Estimated by a model fitted to DFT

| Crystal | Space group | System | Functional | Result |
|---|---|---|---|---|
| bixbyite diindium trioxide | - | defect pair of In-site As and In-site Zr | ML-HSE06 hybrid DFT | binding energy of the complex (neutral defects, positive = bound) 0.26 eV |
| zinc-blende ZnS | No. 216 | defect pair of Zn-site Ni and the Zn vacancy | ML-predicted HSE06 hybrid DFT | binding energy of the complex (Ni_Zn^0 + V_Zn^0 -> (Ni_Zn–V_Zn)^0, positive = bound) 0.35 eV |
| zircon-type hafnium(IV) silicate | - | defect pair of the Hf vacancy and the O vacancy | ML-predicted HSE06 hybrid DFT | binding energy of the complex (V_Hf^0 + V_O^2+ -> (V_Hf–V_O)^2+, positive = bound) 1.97 eV |
| 4H-carborundum | No. 186 | defect pair of Si-site B and Si-site Mg | surrogate HSE06 hybrid DFT | binding energy of the complex (B_Si^0 + Mg_Si^+ -> (B_Si–Mg_Si)^+, positive = bound) 0.71 eV |